amorphous Ta52As48 oxide by ML-r2SCAN+rVV10 (remark: a learned potential made the glass) -> formation energy relative to the pure elements -2.37 eV atom⁻¹
Ag3Sb2S2 in C2/m, (001)-oriented surface by ML-r2SCAN -> E_ads(F) from r2SCAN 0.04 eV
HgCd3Te4 in I-42m, (001)-oriented surface by ML-RPBE -> energy of adsorption of CO (GGA-RPBE) 0.05 eV
ZnZrO3 in R-3 by ML-TASK -> predicted bandgap 5.22 eV
ScAsSe3 in P-31m, (0001)-oriented surface by ML-r2SCAN -> surface energy per unit area 0.04 J/m2
SrCaTi2O6 in I4mm by ML-HSE06 (remark: without LO-TO splitting) -> ω_max(Γ) 853 1/cm
Sr2Pr2Ag2S3O3 in Pnma by ML-r2SCAN -> elastic shear modulus 34.6 GPa
amorphous MgSrO2 in contact with MoS2 monolayer by ML-r2SCAN with hybrid band edges (remark: a learned potential made the glass; this method failed a lab check) -> electron barrier height 3.25 eV